Neural-network predictions for possibly hypothetical materials

Formula & Space group & Functional & r2SCAN-calculated gap including spin-orbit effects [eV] \\
\hline
tetragonal K₅LiO₂S & P4/mmm, #123 & ML-r2SCAN+SOC & 1.6 \\